* cubic Mg1 S1 (211) (F-43m): ML-RPBE ΔE_CO* (RPBE) -0.27 eV